Surrogate-model predictions

Calculations on C$_4$HfAu$_3$ [#123] with ML-r²SCAN yield an rms Fermi velocity ⟨v_F²⟩^(1/2) of 6.33 ×10⁵ m/s.
With ML-r²SCAN, we obtain for Sr$_{12}$Ir$_5$In [#71] an rms Fermi velocity ⟨v_F²⟩^(1/2) of 2.59 ×10⁵ m/s.
Calculations on Y$_6$TiAl$_3$Ga$_3$B$_4$ [#26] with ML-r²SCAN yield an rms Fermi velocity ⟨v_F²⟩^(1/2) of 3.54 ×10⁵ m/s.
With ML-r²SCAN, we obtain for MgRhCd [#14] an rms Fermi velocity ⟨v_F²⟩^(1/2) of 5.79 ×10⁵ m/s.
With ML-r²SCAN, we obtain for Ca$_2$Ni$_6$Tl$_3$ [#189] an rms Fermi velocity ⟨v_F²⟩^(1/2) of 3.14 ×10⁵ m/s.
Calculations on Mg$_4$Cu$_3$SiGe [#3] with ML-r²SCAN yield an rms Fermi velocity ⟨v_F²⟩^(1/2) of 6.97 ×10⁵ m/s.
With ML-r²SCAN, we obtain for NiRhCuSn [#216] an rms Fermi velocity ⟨v_F²⟩^(1/2) of 5.25 ×10⁵ m/s.
Calculations on CuYbO$_4$ [#11] with ML-r2SCAN+U yield an rms Fermi velocity ⟨v_F²⟩^(1/2) of 1.23 ×10⁵ m/s.
With ML-r²SCAN, we obtain for La$_4$YErSc$_4$Ge$_4$ [#71] an rms Fermi velocity ⟨v_F²⟩^(1/2) of 2.42 ×10⁵ m/s.
With ML-r²SCAN, we obtain for ordered Hf$_{1.5}$Zr$_{0.5}$Mg$_7$In$_2$Cu$_{21}$ [#6] an rms Fermi velocity ⟨v_F²⟩^(1/2) of 4.73 ×10⁵ m/s.
Calculations on Eu5Nb4O15 [P-3m1] with ML-r²SCAN yield an rms Fermi velocity ⟨v_F²⟩^(1/2) of 0.79 ×10⁵ m/s.
With ML-r²SCAN, we obtain for BaCr3Rh4O12 [Im-3] an rms Fermi velocity ⟨v_F²⟩^(1/2) of 1.21 ×10⁵ m/s.
Calculations on Nb2W3Ir [P63/mmc] with ML-r²SCAN yield an rms Fermi velocity ⟨v_F²⟩^(1/2) of 2.78 ×10⁵ m/s.
Calculations on LaPt$_4$Zn [#65] with ML-r²SCAN yield an rms Fermi velocity ⟨v_F²⟩^(1/2) of 6.39 ×10⁵ m/s.
Calculations on La$_2$Zn$_6$Sn$_4$Pt$_{11}$Rh$_{12}$ [#38] with ML-r²SCAN yield an rms Fermi velocity ⟨v_F²⟩^(1/2) of 3.02 ×10⁵ m/s.
With ML-r2SCAN+rVV10, we obtain for Co$_2$PSe$_6$ [#12] an rms Fermi velocity ⟨v_F²⟩^(1/2) of 3.10 ×10⁵ m/s.
Calculations on LiCu$_3$B [#189] with ML-r²SCAN yield an rms Fermi velocity ⟨v_F²⟩^(1/2) of 7.06 ×10⁵ m/s.
Calculations on Sc$_{12}$Cu$_5$Sn [#47] with ML-r²SCAN yield an rms Fermi velocity ⟨v_F²⟩^(1/2) of 1.58 ×10⁵ m/s.
With ML-r²SCAN, we obtain for TaCRhCu [#162] an rms Fermi velocity ⟨v_F²⟩^(1/2) of 5.17 ×10⁵ m/s.
With ML-r²SCAN, we obtain for In$_4$Co$_4$Cu$_3$Ni$_3$ [#8] an rms Fermi velocity ⟨v_F²⟩^(1/2) of 4.87 ×10⁵ m/s.
Calculations on Sr$_4$MgGa$_2$ [#166] with ML-r²SCAN yield an rms Fermi velocity ⟨v_F²⟩^(1/2) of 2.47 ×10⁵ m/s.
Calculations on Ti$_6$NbCr$_{12}$Pd$_3$Ru$_5$ [#99] with ML-r²SCAN yield an rms Fermi velocity ⟨v_F²⟩^(1/2) of 2.66 ×10⁵ m/s.
With ML-r²SCAN, we obtain for CuZnIn2 [Amm2] an rms Fermi velocity ⟨v_F²⟩^(1/2) of 13.4 ×10⁵ m/s.
Calculations on SrCu$_3$Zn$_6$ [#160] with ML-r²SCAN yield an rms Fermi velocity ⟨v_F²⟩^(1/2) of 6.32 ×10⁵ m/s.
With ML-r²SCAN, we obtain for NiCu$_3$Pd$_4$ [#123] an rms Fermi velocity ⟨v_F²⟩^(1/2) of 4.91 ×10⁵ m/s.
Calculations on Ti19Co2Sn7Pd14 [Cccm] with ML-r²SCAN yield an rms Fermi velocity ⟨v_F²⟩^(1/2) of 2.09 ×10⁵ m/s.
Calculations on Hf4Co2In4Ga [P3m1] with ML-r²SCAN yield an rms Fermi velocity ⟨v_F²⟩^(1/2) of 3.66 ×10⁵ m/s.
Calculations on Ta$_5$MoW$_6$ [#71] with ML-r²SCAN yield an rms Fermi velocity ⟨v_F²⟩^(1/2) of 7.78 ×10⁵ m/s.
Calculations on Sc$_7$Al$_3$ [#2] with ML-r²SCAN yield an rms Fermi velocity ⟨v_F²⟩^(1/2) of 1.63 ×10⁵ m/s.
Calculations on Cu5Si [P4/mmm] with ML-r²SCAN yield an rms Fermi velocity ⟨v_F²⟩^(1/2) of 9.1 ×10⁵ m/s.
With ML-r2SCAN+rVV10, we obtain for Ta$_2$GaTe$_4$ [#2] an rms Fermi velocity ⟨v_F²⟩^(1/2) of 3.07 ×10⁵ m/s.
Calculations on La6Mg3MnV2C4 [I-4m2] with ML-r2SCAN+rVV10 yield an rms Fermi velocity ⟨v_F²⟩^(1/2) of 2.19 ×10⁵ m/s.